Properties predicted by machine learning for materials that may not exist (not calculations)

We ran ML-r²SCAN with HSE06's shift on amorphous Hf46Zr41Si13 oxynitride with 50% N (remark: a learned potential made the glass; this method failed a lab check) and found that its estimated Tauc gap energy ET is 3.23 eV.
When amorphous S₅₃Ge₃₁Te₁₆ is calculated with ML-r²SCAN with HSE06's shift (remark: a learned potential made the glass; this method failed a lab check), the estimated Tauc gap energy ET is 1.46 eV.
We ran ML-r²SCAN with HSE06's shift on amorphous La₂O₃-Ta₂O₅-SiO₂ (molar ratio 73.1:19.2:7.7) (remark: a learned potential made the glass; this method failed a lab check) and found that its estimated Tauc gap energy ET is 5.10 eV.
We ran ML-r²SCAN with HSE06's shift on amorphous Hf40Zr22Na20Ta18 oxide (remark: a learned potential made the glass; this method failed a lab check) and found that its estimated Tauc gap energy ET is 5.07 eV.
When amorphous ZrO₂-Sc₂O₃ (molar ratio 87:13) is calculated with ML-r²SCAN with HSE06's shift (remark: a learned potential made the glass; this method failed a lab check), the estimated Tauc gap energy ET is 5.12 eV.
We ran ML-r²SCAN with HSE06's shift on amorphous Si62Mg38 oxynitride with 37% N (remark: a learned potential made the glass; this method failed a lab check) and found that its estimated Tauc gap energy ET is 5.13 eV.
We ran ML-r²SCAN with HSE06's shift on amorphous Nb74Ba15Sc11 oxide (remark: a learned potential made the glass; this method failed a lab check) and found that its estimated Tauc gap energy ET is 4.34 eV.
We ran ML-r²SCAN with HSE06's shift on amorphous Si₅₀Se₂₇S₂₃ (remark: a learned potential made the glass; this method failed a lab check) and found that its estimated Tauc gap energy ET is 2.09 eV.
When amorphous Y₂O₃–Ta₂O₅ (62 mol% Y₂O₃, 38 mol% Ta₂O₅) is calculated with ML-r²SCAN with HSE06's shift (remark: a learned potential made the glass; this method failed a lab check), the estimated Tauc gap energy ET is 5.05 eV.
When amorphous Fe92Ge8 oxynitride with 16% N is calculated with ML-r²SCAN with HSE06's shift (remark: a learned potential made the glass; this method failed a lab check), the estimated Tauc gap energy ET is 3.43 eV.
We ran ML-r²SCAN with HSE06's shift on amorphous As₆₃Li₃₅Sb₂ (remark: a learned potential made the glass; this method failed a lab check) and found that its estimated Tauc gap energy ET is 1.46 eV.
When amorphous Al₂O₃–TiO₂–HfO₂ (33.3 mol% Al₂O₃, 49.3 mol% TiO₂, 17.3 mol% HfO₂) is calculated with ML-r²SCAN with HSE06's shift (remark: a learned potential made the glass; this method failed a lab check), the estimated Tauc gap energy ET is 4.28 eV.
We ran ML-r²SCAN with HSE06's shift on amorphous SnO₂-ZrO₂-GeO₂ (molar ratio 86:12:2) (remark: a learned potential made the glass; this method failed a lab check) and found that its estimated Tauc gap energy ET is 2.61 eV.
When amorphous Si25Ge35Te35Se5 is calculated with ML-r²SCAN with HSE06's shift (remark: a learned potential made the glass; this method failed a lab check), the estimated Tauc gap energy ET is 0.67 eV.
We ran ML-r²SCAN with HSE06's shift on amorphous Se₆₁Nb₃₂Ge₇ (remark: a learned potential made the glass; this method failed a lab check) and found that its estimated Tauc gap energy ET is 1.78 eV.
When amorphous Si77Mn23 oxynitride with 64% N is calculated with ML-r²SCAN with HSE06's shift (remark: a learned potential made the glass; this method failed a lab check), the estimated Tauc gap energy ET is 3.75 eV.
When amorphous Ge₅₅As₂₈Se₁₇ is calculated with ML-r²SCAN with HSE06's shift (remark: a learned potential made the glass; this method failed a lab check), the estimated Tauc gap energy ET is 0.47 eV.
When amorphous Te₃₉Sb₂₇Ge₂₅Sn₉ is calculated with ML-r²SCAN with HSE06's shift (remark: a learned potential made the glass; this method failed a lab check), the estimated Tauc gap energy ET is 0.30 eV.
We ran ML-r²SCAN with HSE06's shift on amorphous As29Si36Se35 (remark: a learned potential made the glass; this method failed a lab check) and found that its estimated Tauc gap energy ET is 1.74 eV.
When amorphous Ta₂O₅–La₂O₃–GeO₂ (33.1 mol% Ta₂O₅, 28.2 mol% La₂O₃, 38.7 mol% GeO₂) is calculated with ML-r²SCAN with HSE06's shift (remark: a learned potential made the glass; this method failed a lab check), the estimated Tauc gap energy ET is 5.11 eV.
When amorphous Se₆₆Te₂₂Si₁₂ is calculated with ML-r²SCAN with HSE06's shift (remark: a learned potential made the glass; this method failed a lab check), the estimated Tauc gap energy ET is 1.11 eV.
When amorphous Zr73Y16La11 oxide is calculated with ML-r²SCAN with HSE06's shift (remark: a learned potential made the glass; this method failed a lab check), the estimated Tauc gap energy ET is 5.19 eV.
When amorphous Te₆₈Sb₂₁Ga₁₁ is calculated with ML-r²SCAN with HSE06's shift (remark: a learned potential made the glass; this method failed a lab check), the estimated Tauc gap energy ET is 0.61 eV.
When amorphous Y81Ni19 oxynitride with 50% N is calculated with ML-r²SCAN with HSE06's shift (remark: a learned potential made the glass; this method failed a lab check), the estimated Tauc gap energy ET is 2.87 eV.